Estimates for ideal, clean interfaces

Cmc21 Sr2Nb2O7(010) on Fm-3m ThO2(110) by surrogate r²SCAN+rVV10 => work of separation 1.79 J/m²
film of Mg (0001) on YF3 (001) by surrogate r²SCAN+rVV10 (remark: this method failed a lab check: a work of adhesion's change between two substrates) => work of separation 0.67 J/m²